Estimates for ideal, clean interfaces

ML-estimated r2SCAN+rVV10 predicts that K<sub>2</sub>HgO<sub>2</sub>(001) [I4/mmm]/SrWO<sub>4</sub>(001) [I4<sub>1</sub>/a] has a work of separation of 0.43 J/m².